Surrogate-model predictions

1. SrHg(110) (Pm3̄m) on top of Ba₅Nb₄O₁₅(0001) (P3̄m1): ML-estimated r²SCAN+rVV10 (remark: this method failed a lab check: work of separation) work of interfacial separation 0.88 J/m2
2. YIr₂(111) (Fd3̄m) on top of RuO₂(110) (P4₂/mnm): ML-estimated r²SCAN+rVV10 work of interfacial separation 3.76 J/m2
3. LaSn₃(110) (Pm3̄m) on top of Co(0001) (P6₃/mmc): ML-estimated r²SCAN+rVV10 work of interfacial separation 2.44 J/m2
4. LaMg₂(100) (Fd3̄m) on top of In₄Se₃(010) (Pnnm): ML-estimated r²SCAN+rVV10 (remark: this method failed a lab check: work of separation) work of interfacial separation 1.56 J/m2
5. Co₂FeAl(111) (Fm3̄m) on top of BaMg₂As₂(0001) (P3̄m1): ML-estimated r²SCAN+rVV10 (remark: this method failed a lab check: work of separation) work of interfacial separation 1.81 J/m2
6. Sb(0001)–LaScO₃(100) interface: ML-estimated r²SCAN+rVV10 (remark: this method failed a lab check: a work of adhesion's change between two substrates) work of separation (WoS) 0.44 J/m2
7. SrAg₅(0001) (P6/mmm) on top of Ta₂Se(001) (P4/nmm): ML-estimated r²SCAN+rVV10 work of interfacial separation 0.86 J/m2
8. Fm-3m Pt(100) on P3221 SiO2(01-11): ML-estimated r²SCAN+rVV10 (remark: this method failed a lab check: work of separation) work of interfacial separation 1.38 J/m2
9. Pb(100) (Fm3̄m) on top of YZn(111) (Pm3̄m): ML-estimated r²SCAN+rVV10 work of interfacial separation 1.79 J/m2
10. Cu₃TaTe₄(100) (P4̄3m) on top of PdSe₂(001) (Pbca): ML-estimated r²SCAN+rVV10 work of interfacial separation 0.61 J/m2
11. HgF₂(110) (Fm3̄m) on top of BaBiO₃(010) (C2/m): ML-estimated r²SCAN+rVV10 work of interfacial separation 1.29 J/m2
12. Nb₅B₆(010) (Cmmm) on top of TiRe(110) (Pm3̄m): ML-estimated r²SCAN+rVV10 work of interfacial separation 4.87 J/m2